Surrogate-model predictions for possibly hypothetical materials (not calculations)

With ML-r²SCAN+U, we obtain for the chromium molybdenum fluoride CrMoF5 in P2_1/c, No. 14 an average electron effective mass of 3.5 m_0.
Calculations on Al4Ni5IrS8O37 in Pm with ML-r²SCAN+U yield an average electron effective mass of 14.0 m_0.
Calculations on La2AgSbS5 in Cmc21 with ML-r2SCAN yield an average electron effective mass of 0.57 m_0.
Calculations on Au2Ag4In2ZrF16 in C2, No. 5 with ML-r2SCAN yield an average electron effective mass of 0.70 m_0.
Calculations on K2Be3S4 in P2/c with ML-r²SCAN+rVV10 yield an average electron effective mass of 0.72 m_0.
Calculations on LiVO8P2 in P2_1/c, No. 14 with ML-r²SCAN+rVV10 yield an average electron effective mass of 6.9 m_0.
Calculations on YAcCr2O6 in R3 with ML-r²SCAN+U yield an average electron effective mass of 1.36 m_0.
Calculations on Zr2H7FeF4 in C2, No. 5 with ML-r²SCAN+rVV10 yield an average electron effective mass of 5.1 m_0.
With ML-r²SCAN+rVV10, we obtain for C18H32O22Y2 in P-1, No. 2 an average electron effective mass of 7.7 m_0.
Calculations on the rubidium calcium fluoride Rb3Ca2F7 in P4_2/mnm, No. 136 with ML-r2SCAN yield an average electron effective mass of 0.56 m_0.
With ML-HSE06 with spin-orbit coupling where it matters, over all directions, we obtain for Zn8ZrGe3Si4P16 in I-4, No. 82 an average electron effective mass of 0.58 m_0.
With ML-r²SCAN+rVV10, we obtain for AgC2N2H4S in P-1, No. 2 an average electron effective mass of 1.14 m_0.
With ML-r²SCAN+rVV10, without spin-orbit coupling, over all directions, we obtain for the rubidium potassium sodium iodide Rb2KNaI4 in P2/m, No. 10 an average electron effective mass of 0.34 m_0.
With ML-r²SCAN+rVV10, we obtain for the rubidium iron mercury chloride Rb2FeHgCl6 in I4/mmm, No. 139 an average electron effective mass of 0.47 m_0.
With ML-r²SCAN+rVV10, we obtain for the rubidium cadmium chloride Rb2Cd3Cl8 in C2/m, No. 12 an average electron effective mass of 0.47 m_0.
Calculations on Ag10Si3S11 in P-1, No. 2 with ML-r²SCAN+rVV10 yield an average electron effective mass of 0.263 m_0.
Calculations on LaCa2SbO6 in Pc, No. 7 with ML-r2SCAN yield an average electron effective mass of 0.70 m_0.
With ML-r²SCAN+U, we obtain for the barium rhenium sulfide BaReS3 in R-3m, No. 166 an average electron effective mass of 1.43 m_0.
With ML-r2SCAN, we obtain for the scandium gallium oxide Sc3GaO6 in Cmc2_1, No. 36 an average electron effective mass of 2.25 m_0.
With ML-r2SCAN, we obtain for the potassium thallium fluoride KTlF2 in P2_1/m, No. 11 an average electron effective mass of 0.58 m_0.
Calculations on Sc2B4C3O3 in P-6m2, No. 187 with ML-HSE06 with spin-orbit coupling where it matters, over all directions yield an average electron effective mass of 0.50 m_0.
Calculations on Ni2O3H3Cl in Pnma, No. 62 with ML-r2SCAN yield an average electron effective mass of 7.8 m_0.
With ML-r²SCAN+rVV10, we obtain for the calcium bismuth chloride Ca2BiCl in R-3m, No. 166 an average electron effective mass of 0.41 m_0.
Calculations on sodium bifluoride in Pnnm, No. 58 with ML-r2SCAN yield an average electron effective mass of 0.58 m_0.